Calculated results with some random noise added

Calculations on yttrium on the germanium site beside silicon in place of one germanium atom in quartz-type GeO2 with approximate HSE06 (remark: Si_Ge–Y_Ge can rearrange into a lower defect; Y_Ge can rearrange into a lower defect) yield a complex binding energy for total charge -1 of 0.52 eV. With approximate HSE06, we obtain for a nearest-neighbor pair of a Ti_Hf substitution and a La_Zr substitution in Hf0.5Zr0.5O2 in hafnia's polar orthorhombic form, with Hf and Zr in alternate (001) planes a transition level for 0/-1 relative to the VBM of 0.8 eV. Calculations on a vacancy on the Hf site paired with an extra, interstitial H atom in monoclinic HfO2 with approximate HSE06 (remark: the host may rearrange around v_Hf(-2)) yield a pair binding energy at total charge -1 of 1.71 eV. With approximate HSE06, we obtain for a single Zr atom replacing Al next to Be at a site normally held by Al in wurtzite AlN (remark: at or just beyond a band edge in HSE06) a E(-1/-2) − E_VBM of 6.03 eV. With approximate r2SCAN, we obtain for vacancy-mediated La_Ga (V_Ga partner) in charge state -3 in GaN (wurtzite) a migration barrier (within the (0 0 1) plane) of 2.7 eV. With approximate HSE06, we obtain for a vacancy of Te next to interstitial H in zinc-blende CdTe a binding energy (positive if they attract) (between neutral defects) of 1.54 eV. Calculations on the O_P-V_P complex in 3C-GaP with approximate HSE06 (remark: the host may rearrange around O_P–v_P(0); O_P–v_P can rearrange into a lower defect; v_P can rearrange into a lower defect) yield an association energy for O_P(+1) + v_P(-1) → O_P–v_P(0) of 1.33 eV. Calculations on one C atom in place of a host Si atom directly beside Zn substituting for Si in diamond cubic Si (space group Fd-3m) with approximate HSE06 yield a binding energy (positive if they attract) (C_Si(0) + Zn_Si(-2) → C_Si–Zn_Si(-2)) of 0.3 eV. Calculations on the Si_C substitutional defect paired with F at a site normally held by C at nearest-neighbour distance in 4H-SiC with approximate HSE06 yield a +1/0 level relative to the VBM of 2.1 eV. Calculations on the first-neighbour pair formed by Na at a site normally held by Ca and substitutional Na on the Ca site in fluorite CaF2 with approximate HSE06 yield a binding energy (positive if they attract) (Na_Ca(-1) + Na_Ca(0) → Na_Ca–Na_Ca(-1)) of 0.64 eV. With approximate HSE06, we obtain for interstitial O next to interstitial O in bixbyite In2O3 a ε(0/-2) measured down from the conduction band edge of 0.92 eV. With approximate r2SCAN, we obtain for interstitial helium diffusion in MgO (space group Fm-3m) (rock-salt, charge 0) a migration barrier (in all three dimensions) of 1.14 eV.